NiC [Cmc2<sub>1</sub>, orthorhombic] by ML-r2SCAN -> electron-phonon resistivity at 300 K 27.5 μΩ·cm
Y<sub>2</sub>CoSn<sub>3</sub> [P-3m1, trigonal] by ML-r2SCAN -> electron-phonon resistivity at 300 K 60 μΩ·cm
Ca<sub>2</sub>AuPt<sub>2</sub> [Immm, orthorhombic] by ML-PBEsol + SOC -> electron-phonon resistivity at 300 K 13.2 μΩ·cm
Pd<sub>2</sub>CdIn<sub>2</sub> [P-3m1, trigonal] by ML-r2SCAN -> electron-phonon resistivity at 300 K 7.1 μΩ·cm
Sm<sub>3</sub>Ni<sub>2</sub>B<sub>2</sub>N<sub>3</sub> [I4/mmm, tetragonal] by ML-r2SCAN -> electron-phonon resistivity at 300 K 30.3 μΩ·cm
YHf<sub>3</sub>NbGe<sub>64</sub>C<sub>4</sub> [P6<sub>3</sub>/mmc, hexagonal] by ML-r2SCAN -> electron-phonon resistivity at 300 K 82 μΩ·cm
PtAu<sub>2</sub>Pb<sub>2</sub> [C2/c, monoclinic] by ML-r2SCAN -> electron-phonon resistivity at 300 K 35.0 μΩ·cm
Y<sub>7</sub>Mg<sub>7</sub>ZnIn<sub>9</sub> [P3m1, trigonal] by ML-PBEsol + SOC -> electron-phonon resistivity at 300 K 44.1 μΩ·cm